# ML estimates for known or invented materials (not simulated directly)

According to ML-r2SCAN, Tm7Mg14Sb7MoO45 (C2, #5) has a maximum longitudinal piezoelectric strain constant of 3 pC/N. At the ML-r2SCAN+U and HSE06 level, FeIn2(PO4)3 (C2, #5) shows a maximum longitudinal piezoelectric strain constant of 7 pC/N. At the ML-PBEsol+U level, Ca3Ti2O7 (Cmc21) shows a maximum longitudinal piezoelectric strain constant of 25 pC/N. At the ML-r2SCAN+U and HSE06 level, HfVGe2O7 (C2, #5) shows a maximum longitudinal piezoelectric strain constant of 3 pC/N. At the ML-r2SCAN level, Li2InAlSe2S2 (P1) shows a maximum longitudinal piezoelectric strain constant of 6 pC/N. According to ML-r2SCAN, Al3LaO6 (Cmc2_1, #36) has a maximum longitudinal piezoelectric strain constant of 4 pC/N. At the ML-r2SCAN+rVV10 and r2SCAN level, LiAl4Ag3S8 (P321) shows a maximum longitudinal piezoelectric strain constant of 4 pC/N. According to ML-r2SCAN, CsBiV2S6 (P2_1, #4) has a maximum longitudinal piezoelectric strain constant of 17 pC/N. At the ML-r2SCAN+rVV10 and r2SCAN level, ZnIn2SiAs4 (I-42m, #121) shows a maximum longitudinal piezoelectric strain constant of 1 pC/N. At the ML-r2SCAN+U and HSE06 level, Li2NiGeO4 (Pmn2_1, #31) shows a maximum longitudinal piezoelectric strain constant of 12 pC/N. According to ML-r2SCAN, Al15Ag5Te6As10S4 (P2, #3) has a maximum longitudinal piezoelectric strain constant of 2 pC/N. According to ML-r2SCAN, K2Li4Pd3S6 (I4mm) has a maximum longitudinal piezoelectric strain constant of 2 pC/N. At the ML-r2SCAN level, Ta2Fe3GaAs (R3m) shows a maximum longitudinal piezoelectric strain constant of 3 pC/N. According to ML-r2SCAN, Y9Ho3W2O24 (Cmc2_1, #36) has a maximum longitudinal piezoelectric strain constant of 4 pC/N. At the ML-r2SCAN level, NbTiSbO6 (P312, #149) shows a maximum longitudinal piezoelectric strain constant of 15 pC/N. According to ML-r2SCAN+U and HSE06, Li2CrSiO4 (Pmn21) has a maximum longitudinal piezoelectric strain constant of 9 pC/N.